These calculated values have been blurred a little, so none is exact

formula  symmetry  system  method  remark  result
zinc-blende GaP  F-43m  Ga monovacancy paired with N occupying one P site at nearest-neighbour distance  approximate HSE06  N_P–v_Ga can rearrange into a lower defect  -2/-3 level relative to the VBM 0.95 eV
zircon, ZrSiO4  -  Al on Si's site next to N on O's site  approximate HSE06  the host may rearrange around Al_Si–N_O(+2)  +2/-1 thermodynamic level (from VBM) 2.12 eV
α-Al2O3  -  N on O's site next to a vacancy of Al  approximate HSE06  N_O–v_Al(-4) may not be converged; N_O–v_Al can rearrange into a lower defect  transition level above valence band (-3/-4) 4.2 eV
monoclinic HfO2  P21/c  W on Hf's site  approximate HSE06  -  +2/+1 ionization level above the VBM 3.05 eV
wurtzite ZnO  P63mc  V_O vacancy beside In on the Zn site  approximate HSE06  -  transition level above valence band (+3/+1) 1.5 eV
hexagonal BN  -  Al on the B sublattice and Mg occupying one B site on neighbouring sites  approximate HSE06  Al_B–Mg_B(0) has rearranged away from the named sites; Al_B–Mg_B(-1) is lower with its parts further apart  thermodynamic 0/-1 level above the valence band 2.08 eV
wurtzite AlN  P63mc  Ti-on-Al substitution adjacent to substitutional Be on the Al site  approximate HSE06  -  transition level for 0/-1 relative to the VBM 4.1 eV
rutile TiO2  -  substitutional Nb on the Ti sublattice  approximate HSE06  sensitive to the host's soft mode  +1/0 level, VBM-referenced 3.1 eV
monoclinic ZrO2  P21/c  substitutional Al on the Zr site in the first coordination shell of the Ge_Zr substitutional defect  approximate HSE06  the host may rearrange around Al_Zr–Ge_Zr(+1)  ε(+1/0) − E_V 0.97 eV
bulk 2H-MoS2  -  1NN complex of one Cl atom in place of a host S atom with Re substituting for Mo  approximate HSE06  -  +1/0 thermodynamic level (from VBM) 0.94 eV
bixbyite In2O3  -  one F atom in an interstitial position adjacent to the F_i defect  approximate HSE06  F_i–F_i(+1) can rearrange into a lower defect; F_i–F_i(0) can rearrange into a lower defect; F_i–F_i can rearrange into a lower defect  ε(+1/0) above the valence band maximum -0.13 eV
crystalline InGaZnO4, with Ga and Zn ordered in rows  -  complex of a V_O vacancy and a vacant Zn site  approximate HSE06  at or just beyond a band edge in HSE06  0/-2 ionization level above the VBM 3.19 eV